Surrogate-model predictions

Formula & System & Functional & Remark & (+1/0) defect level below the bottom of the conduction band [eV] \\
\hline
monoclinic hafnium dioxide & pair made of an interstitial vanadium atom and Hf-site Nb & estimated hybrid DFT (HSE06) & shallow levels aren't counted & 1.81 \\